Output of a DFT surrogate for materials that may not exist:

ML-r2SCAN run on Ir3Ni on amorphous HfSiO4 (remark: a learned potential made the glass) finished: work per unit area to separate the interface without relaxation = 0.98 J/m^2
an ML model of the study of a defect (r2SCAN, against HSE06's band edges, with one trapped carrier's self-interaction removed) run on RbGeTaS5 (space group P-1), Ca on the Rb site (remark: further charges may be stable) finished: mid-gap defect formation energy in the most favourable chemical-potential limit = 0.23 eV
ML-r2SCAN run on TaScN2 (space group R3m) finished: mean linear CTE at room temperature = 5.4 10⁻⁶/K
ML-r2SCAN run on CuLiAu2Ti2O6 (space group C2) finished: estimated band gap = 1.13 eV
ML-r2SCAN+rVV10 run on WCu2S4 bilayer (remark: this method failed a lab check) finished: work of adhesion (Wad) = 0.277 J/m^2
ML-r2SCAN+U run on Ag2MgNiF6 (space group Fm-3m) (remark: without LO-TO splitting) finished: highest-frequency Γ mode without LO–TO splitting = 546 cm-1
ML-HSE06 run on WTi7Fe8O28 (space group P1) finished: estimated band gap = 1.27 eV
ML-r2SCAN+rVV10 run on Li6Ca2PbO6 (space group R-3), (10-11) surface finished: E_vac − E_VBM = 3.81 eV
ML-r2SCAN+rVV10 run on KH2SeI (space group Pmma) finished: effective mass (holes) = 1.27 m_e
ML-r2SCAN with hybrid band edges run on Hf0.8Mg0.2O1.8 in contact with 3C-SiC (remark: a learned potential made the glass; this method failed a lab check) finished: conduction band offset of Hf0.8Mg0.2O1.8 with respect to 3C-SiC = 2.61 eV
ML-r2SCAN+rVV10 with HSE06 band edges run on cubic Au(111) contact on tetragonal WO3(001) (remark: this method failed a lab check) finished: n-type SBH = -0.37 eV
ML-r2SCAN+rVV10 run on Sn3O2I2 (space group C2/m) finished: estimated band gap = 1.32 eV
ML-r2SCAN+U run on ordered Ra3Hf0.5Zr0.5Mn2O9 (space group P2_1) finished: modulus of rigidity = 62 GPa
ML-HSE06 + SOC run on In0.1875Al0.6875Ga0.125As0.5Sb0.5/AlSb heterojunction grown on InP(001) (remark: this method failed a lab check) finished: conduction band offset of AlSb with respect to In0.1875Al0.6875Ga0.125As0.5Sb0.5 = -0.15 eV
ML-r2SCAN run on amorphous Si90Ti5Ta5 oxynitride with 28% N (remark: a learned potential made the glass) finished: energy of formation = -2.30 eV per atom
ML-r2SCAN+rVV10 run on BeSe (beryllium selenide) (space group P6_3/m) finished: effective mass (holes) = 0.83 m_e